Q: What does ML-r2SCAN meta-GGA give for an YAg/AlGaN2(10-10) stack?
A: The interface energy per unit area is -0.86 J/m².

Task: estimate the ML-r2SCAN meta-GGA result for a Ta2B/ZnO(10-10) stack.
Answer: interface energy per unit area 0.36 J/m²

Task: estimate the ML-r2SCAN meta-GGA result for a Eu/N-terminated diamond(001) stack.
Answer: interface energy per unit area 0.96 J/m²

Q: What does ML-r2SCAN meta-GGA give for a Pd5In3/In2AsP(110) stack?
A: The interface energy per unit area is 0.64 J/m².

Q: What does ML-r2SCAN meta-GGA give for a Ni2In/O-terminated diamond(111) stack?
A: The interface energy per unit area is -2.42 J/m².

Q: What does ML-r2SCAN meta-GGA give for IrGa on GaAs(001)?
A: The interface energy per unit area is 0.83 J/m².

Q: What does ML-r2SCAN meta-GGA give for a CrP2/Ge(110) stack?
A: The interface energy per unit area is 1.25 J/m².

Task: estimate the ML-r2SCAN meta-GGA result for a PdAs2/ZnO(0001) stack.
Answer: interface energy per unit area 1.47 J/m²

Q: What does ML-r2SCAN meta-GGA give for a TiPt3/BeTe(110) stack?
A: The interface energy per unit area is 0.96 J/m².

Task: estimate the ML-r2SCAN meta-GGA result for CrP2 on InGaAs2(001).
Answer: interface energy per unit area 1.33 J/m²

Task: estimate the ML-r2SCAN meta-GGA result for a Tm/ZnTe(001) stack.
Answer: interface energy per unit area -1.79 J/m²

Q: What does ML-r2SCAN meta-GGA give for an Er5Si3/AlN(0001) stack?
A: The interface energy per unit area is 1.53 J/m².

Task: estimate the ML-r2SCAN meta-GGA result for a FeCo2Ga/c-BN(110) stack.
Answer: interface energy per unit area 4.49 J/m²

Task: estimate the ML-r2SCAN meta-GGA result for Ni2Ga3 on ZnO(10-10).
Answer: interface energy per unit area 1.29 J/m²

Task: estimate the ML-r2SCAN meta-GGA result for a Pt2Sn3/Si(001) stack, with interfacial Ga.
Answer: interface energy per unit area 0.56 J/m²

Q: What does ML-r2SCAN meta-GGA give for V3Pd on 6H-SiC(0001)?
A: The interface energy per unit area is 1.44 J/m².

Task: estimate the ML-r2SCAN meta-GGA result for an AuGa2/InAlP2(001) stack.
Answer: interface energy per unit area 0.55 J/m²

Task: estimate the ML-r2SCAN meta-GGA result for a Fe2B/InAlAs2(001) stack.
Answer: interface energy per unit area 2.47 J/m²

Q: What does ML-r2SCAN meta-GGA give for RhGa on ZnS(001)?
A: The interface energy per unit area is 1.22 J/m².

Q: What does ML-r2SCAN meta-GGA give for a Ti2Pd/InP(001) stack?
A: The interface energy per unit area is -0.42 J/m².

Q: What does ML-r2SCAN meta-GGA give for a Mo3S4/SiGe(110) stack?
A: The interface energy per unit area is 0.77 J/m².

Task: estimate the ML-r2SCAN meta-GGA result for Ru2Si on GaAs(001).
Answer: interface energy per unit area 1.13 J/m²

Task: estimate the ML-r2SCAN meta-GGA result for a LaCo5/InGaP2(110) stack.
Answer: interface energy per unit area -0.61 J/m²

Q: What does ML-r2SCAN meta-GGA give for an Au2Ga/O-terminated diamond(001) stack?
A: The interface energy per unit area is -1.96 J/m².

Task: estimate the ML-r2SCAN meta-GGA result for TaC on Ga2AsP(001).
Answer: interface energy per unit area 1.13 J/m²

Q: What does ML-r2SCAN meta-GGA give for a ZrSi2/AlGaN2(0001) stack?
A: The interface energy per unit area is 0.75 J/m².

Q: What does ML-r2SCAN meta-GGA give for a Ni2B/Si(110) stack, with interfacial Al?
A: The interface energy per unit area is 0.25 J/m².

Task: estimate the ML-r2SCAN meta-GGA result for a TiCu2Al/InGaP2(001) stack.
Answer: interface energy per unit area 0.49 J/m²

Task: estimate the ML-r2SCAN meta-GGA result for a SrSi/BeTe(110) stack.
Answer: interface energy per unit area -1.06 J/m²

Q: What does ML-r2SCAN meta-GGA give for NbAl3 on Si(110), with segregated H?
A: The interface energy per unit area is 1.20 J/m².

Q: What does ML-r2SCAN meta-GGA give for Ti2AlC on InGaP2(001)?
A: The interface energy per unit area is -0.46 J/m².

Task: estimate the ML-r2SCAN meta-GGA result for Ti3SiC2 on AlP(001).
Answer: interface energy per unit area -0.52 J/m²